Machine-learning estimates, not calculations

| compound | space group | system | theory | result |
|---|---|---|---|---|
| wurtzite BeO | P63mc | O vacancy paired with interstitial Ni | estimated HSE06 | binding energy (positive if they attract) (v_O(0) + Ni_i(0) → v_O–Ni_i(0)) 1.66 eV |
| 4H-SiC | - | Si on the C sublattice and a single Cl interstitial on neighbouring sites | ML-HSE06 | binding energy (positive if they attract) (Si_C(+1) + Cl_i(+1) → Si_C–Cl_i(+2)) 0.7 eV |
| α-quartz SiO2 | - | Nb_Si-Cu_i pair | ML-predicted HSE06 | fixed-charge binding energy for Nb_Si(+1) + Cu_i(+2) → Nb_Si–Cu_i(+3) -1.35 eV |
| rutile TiO2 | P42/mnm | Be on Ti's site next to P on O's site | ML-estimated HSE06 | Fermi-level-dependent binding energy at mid-gap 2.26 eV |
| monoclinic HfO2 | P21/c | In_Hf-N_i pair | estimated HSE06 | binding energy with the Fermi level at the conduction band's bottom -0.42 eV |
| zinc-blende ZnTe | - | nearest-neighbor pair of Sb at a Zn site and Nb in place of one Zn atom | ML-estimated HSE06 | pair binding energy (Nb_Zn(+1) + Sb_Zn(0) → Nb_Zn–Sb_Zn(+1)) 0.2 eV |
| A-type La2O3 | - | chlorine interstitial beside germanium replacing a lanthanum atom | estimated HSE06 | binding energy associated with Ge_La(+1) + Cl_i(-1) → Ge_La–Cl_i(0) 1.21 eV |
| c-Si | - | extra Mn atom between lattice sites as a nearest neighbour of a single As atom replacing Si | ML-predicted HSE06 | reaction energy gain for As_Si(+1) + Mn_i(0) + e⁻ → As_Si–Mn_i(0) 0.36 eV |
| C | Fd-3m | nearest-neighbor pair of an extra, interstitial H atom and Pt substituting for C | estimated HSE06 | complex binding energy with E_F at the conduction band's bottom 0.51 eV |
| alpha-GaN | - | nearest-neighbour pair of interstitial Li and one Hf atom in place of a host Ga atom | ML-predicted HSE06 | binding energy at E_F = the conduction band's bottom -0.39 eV |
| β-Si3N4 | P63/m | first-neighbour pair formed by the Nb-on-Si substitution and C occupying one N site | ML-estimated HSE06 | energy released by the reaction C_N(0) + Nb_Si(+1) → C_N–Nb_Si(+1) -0.11 eV |
| HfZrO4 | Pc | nearest-neighbor pair of Ti on the Zr site and substitutional Al on the Hf sublattice, an ordered alloy | ML-HSE06 | reaction energy gain for Al_Hf(-1) + Ti_Zr(-1) → Al_Hf–Ti_Zr(-2) -0.03 eV |